Machine-learning estimates for real and hypothetical materials (not first-principles results)

Within ML-r²SCAN, a dilute Ba solute in Au (Fm-3m) is found to have a heat of solution from its element of -0.3 eV.

TiNiGeO$_5$ (Cc) was studied in ML-r2SCAN+U, where its predicted band gap equals 2.7 eV.

Within an ML model of a dielectric-dependent hybrid + spin-orbit coupling, β-Al0.5In0.5GaO3/β-AlIn0.25Ga0.75O3 on β-Ga2O3(001) (remark: this method failed a lab check) is found to have a hole barrier from the first layer into the second of 0.4 eV.

Within ML-r²SCAN, Cd$_2$BaO$_3$ (P2$_1$) is found to have an electronic permittivity of 4.6.

Within ML-r2SCAN+rVV10 with HSE06 band edges, a film of Lu$_2$O$_3$ (100) on MgO (100), lattice match 2 is found to have a valence offset (film less substrate) of 0.1 eV.

Within ML-r²SCAN, the interface between Hf$_3$Rh$_5$ and ZnO (000$\bar{1}$) is found to have an interface energy of -1.3 J/m².

Within ML-HSE06, PrTm$_3$O$_6$ (Pm) is found to have a formation energy of -3.7 eV per atom.

a-Ge$_{0.26}$Te$_{0.37}$Se$_{0.37}$ was studied in ML-r2SCAN+rVV10 (remark: a learned potential made the glass), where its Young's modulus equals 17 GPa.